Machine-learning estimates, not calculations

We ran ML-estimated HSE06 on a complex of B replacing a N atom and an extra, interstitial Na atom in h-BN and found that its binding energy when E_F lies at mid-gap is 1.11 eV.
When the V_Ga defect adjacent to the Ti_Zn substitutional defect in InGaZnO4 (P2/m) (an ordered alloy) is calculated with surrogate HSE06, the binding energy (positive if they attract) (Ti_Zn(+2) + v_Ga(-2) → Ti_Zn–v_Ga(0)) is 1.93 eV.
When a complex of the Zr-on-Sc substitution and substitutional C on the O site at nearest-neighbour separation in cubic Sc2O3 (Ia-3) is calculated with ML-estimated HSE06, the neutral-state association energy is 2.71 eV.
We ran ML-estimated hybrid DFT (HSE06) on a vacancy of Si next to interstitial vanadium (V, which isn't a vacancy) in diamond cubic Si (Fd-3m) and found that its binding energy (positive if they attract) (Fermi level at the conduction band's bottom) is 2.85 eV.
When Cu at a Hf site next to interstitial Li in monoclinic HfO2 (P21/c) is calculated with surrogate HSE06, the binding energy of the +1 complex is 0.88 eV.
We ran ML-predicted HSE06 on a complex of Fe substituting for Ge and Nb substituting for Ge in quartz-type GeO2 and found that its equilibrium binding energy at the conduction band's bottom is 0.47 eV.
When Mn at an interstitial site adjacent to a single Hf atom replacing Mo in bulk 2H-MoS2 is calculated with ML-estimated HSE06, the binding energy for Hf_Mo(-1) + Mn_i(+2) → Hf_Mo–Mn_i(+1) is 1.47 eV.
When As on the N sublattice adjacent to the F_N substitutional defect in wurtzite GaN is calculated with ML-estimated HSE06, the complex binding energy for total charge 0 is 0.84 eV.